Properties predicted by machine learning (not first-principles results).

amorphous Te37As29S26Sb8 was studied in ML-r2SCAN+D3 (remark: a learned potential made the glass), where its energy of formation equals 0.0 eV per atom.